ML-r²SCAN+rVV10 with HSE06 band edges gives the YH2 (111) (Fm-3m)/LiO (10-10) (P63/mmc) interface (remark: this method failed a lab check) an electron barrier of 2.0 eV.
ML-r²SCAN with HSE06 band edges gives a S substitutional on P (S_P) in AlSiP (space group P3m1, No. 156) (remark: further charges may be stable) a transition level above valence band (+1/0) of 1.6 eV.
ML-DD-RSH-CAM predicts that a Cl-site vacancy (V_Cl) in rubidium hexachlorotellurate (Rb2TeCl6) (space group P21/c, No. 14) (remark: further charges may be stable) has a transition level above valence band (+1/0) of 2.5 eV.
ML-r²SCAN gives LaZr2BiS2O5 (space group P1, No. 1) a static dielectric constant of 38.
ML-r²SCAN+rVV10 with HSE06 band edges gives Au(111) on Ca-ended CaSnO3(010) (orthorhombic perovskite structure) an electron barrier of 1.6 eV.
an ML model of a dielectric-dependent hybrid + spin-orbit coupling predicts that the interface of β-(InxGa1−x)2O3 (x = 0.125) with β-Al0.25In0.5Ga1.25O3 on a (−201) β-Ga2O3 substrate (remark: this method failed a lab check) has a hole barrier from the first layer into the second of -0.2 eV.
ML-r²SCAN+rVV10 predicts that a Pa (110) (I4/mmm)/Cu2O (111) (Pn-3m) stack, fit 2 (remark: this method failed a lab check) has a work of separation of 3.7 J/m².
ML-r²SCAN predicts that La4ZnO9 (space group P2/c, No. 13) has a static dielectric constant of 18.
an ML model of a learned potential predicts that amorphous Si80Y10Ti10 oxide has a density of 2.5 g/cm³.
ML-r²SCAN with hybrid band edges gives amorphous Nb0.8Ba0.2O2.2 on 4H-SiC (remark: a learned potential made the glass; this method failed a lab check) an electron barrier of -0.2 eV.
ML-r²SCAN predicts that Hf3SnO8 (space group P2, No. 3) has a hole mass of 4 m_e.
ML-HSE gives Pb2TmSbO6 (space group C2/m) an electronic permittivity of 5.1.